At the ML-r2SCAN level, Al2O3 with a crystalline Ag3YC4 metal gate, interfacial oxygen 7 nm⁻² (remark: a learned potential made the glass; this method failed a lab check) shows an EWF of 4.75 eV. According to ML-r²SCANh, In2NbO5 (Pc) has an ε_∞ of 5.29. At the ML-r²SCAN with HSE06 band edges level, Va_Te in La4Si2O7Te3 (I41/amd) (remark: further charges may be stable) shows an E(+/0) - E_VBM of 2.22 eV. According to ML-r²SCAN+rVV10, BaPbV2O7 (Pc) has a G-modulus of 23.6 GPa. At the ML-r2SCAN level, a neutral Ga vacancy in Ca2AuGa4Ge3 (P-4m2) (Ga-rich) shows a defect formation energy of -0.19 eV. At the ML-r2SCAN level, non-crystalline Zr11.6Al9.3Si9Sr7.5O62.6 (remark: a learned potential made the glass) shows a static dielectric constant ε_0 of 11.6. According to ML-r2SCAN, Pb2GdO4 (Cm) has a predicted band-gap energy of 1.10 eV. At the ML-r²SCAN+rVV10 level, the VTe2/ML MoTe2 junction shows an unrelaxed work of separation W_sep of 0.31 J m⁻². According to ML-r²SCAN+rVV10 with HSE06 band edges, the RhTe2/ML MoS2 junction (remark: this method failed a lab check) has an electron barrier height of 0.81 eV. According to ML-r2SCAN, MnV2CuPd2W2 (P4/nmm) has a bulk modulus B of 192 GPa. According to ML-r²SCAN+rVV10, non-crystalline Hf25.9Ti3.4Zr2.4Al2O66.3 (remark: a learned potential made the glass) has a mass density (ρ) of 8.44 g/cm³. According to ML-r²SCAN+rVV10 with HSE06 band edges, the B1 TbTe(100)/cubic NaBr(100) interface (remark: this method failed a lab check; 4f levels left out) has an electron barrier height of 0.91 eV.